Estimated by a model fitted to DFT

ML-predicted HSE06 gives the vacancy-hafnium pair (VN–HfSi) in β-Si3N4 (remark: shallow levels aren't counted) an E(1−/2−) - E_VBM of 4.34 eV.
ML-predicted HSE06 gives the nickel-vacancy pair (Ni_i–V_C) in 4H-SiC (P63mc, No. 186) (remark: shallow levels aren't counted) an E(2+/1+) - E_VBM of 1.12 eV.
surrogate HSE06 gives the molybdenum-arsenic pair (MoGa–AsGa) in β-Ga2O3 (remark: shallow levels aren't counted) an E(2+/1+) - E_VBM of 2.58 eV.
ML-estimated HSE06 gives N on O's site next to Zn on Y's site in cubic Y2O3 (Ia-3) (remark: shallow levels aren't counted) an E(3+/2+) - E_VBM of 1.5 eV.
estimated HSE06 predicts that the oxygen-molybdenum pair (ON–MoGa) in GaN (remark: shallow levels aren't counted) has an E(4+/3+) - E_VBM of 0.05 eV.
estimated HSE06 predicts that the titanium-gallium pair (TiZr–GaHf) in ordered Hf0.5Zr0.5O2 (Pc, No. 7) (modeled as an ordered alloy) (remark: shallow levels aren't counted) has an E(1+/0) - E_VBM of 0.65 eV.
ML-estimated HSE06 predicts that Ti on Al's site next to interstitial Co in α-Al2O3 (R-3c) (remark: shallow levels aren't counted) has an E(0/1−) - E_VBM of 7.03 eV.
ML-estimated HSE06 gives a defect pair of vanadium in an interstitial position and iron substituting for silicon in low quartz (SiO2) (remark: shallow levels aren't counted) an E(2+/1+) - E_VBM of 0.16 eV.
ML-estimated HSE06 predicts that the calcium-arsenic pair (CaHf–AsO) in monoclinic HfO2 (remark: shallow levels aren't counted) has an E(0/1−) - E_VBM of 2.74 eV.
ML-HSE06 gives Zn on La's site next to Zn on La's site in hexagonal La2O3 (P-3m1) (remark: shallow levels aren't counted) an E(4−/6−) - E_VBM of 5.25 eV.
ML-predicted HSE06 gives the iodine-fluorine pair (IO–FO) in tetragonal SrTiO3 (remark: shallow levels aren't counted) an E(5+/4+) - E_VBM of 0.35 eV.
ML-HSE06 predicts that the scandium-rhenium pair (ScB–ReB) in zinc-blende BN (remark: shallow levels aren't counted) has an E(0/1−) - E_VBM of 4.9 eV.